Neural-network predictions for real and hypothetical materials.

amorphous Si68Ca32 oxynitride with 15% N; ML-r2SCAN with HSE06's shift (remark: a learned potential made the glass; this method failed a lab check); estimated Tauc bandgap Eg 5.82 eV
hexagonal Fe10Ni5Sn3As6 (P63/mcm, hexagonal); ML-r²SCAN; room-temperature resistivity 84 uOhm cm
orthorhombic KB3Se5 (Pna21, orthorhombic); ML-r2SCAN and HSE06; electronic part of the relative permittivity (εel) 4.71
triclinic RbY10C4I18 (P-1, triclinic); ML-r2SCAN+rVV10; average electron effective mass 2.51 m_0